crystal & symmetry & method & absorptive part of the interband relative permittivity at 0.75 eV \\
\hline
tetragonal Sc$_{10}$Zn$_4$N$_3$ & I4/mmm & ML-DFT-r2SCAN & 22 \\
monoclinic Ni$_5$Zn$_3$Ga$_2$ & C2/m & ML-DFT-r2SCAN & 30 \\